A fitted model's guesses for real and hypothetical materials:

Calculations on Ca4Al7Ir2Rh7 in P-4m2 with ML-r2SCAN yield a V/N of 17.6 Å^3/atom.
With ML-r2SCAN, we obtain for AgSn2(PO4)3 in R-3 a m_e* along c of 0.46 mₑ.
With ML-r2SCAN, we obtain for ScZrGa in P6_3/mmc an energy of the lowest plasmon mode of 15.0 eV.
Calculations on Ra2HgSeO6 in Fm-3m (at T = 300 K) with ML-r2SCAN yield a κ_ph of 2.28 W m-1 K-1.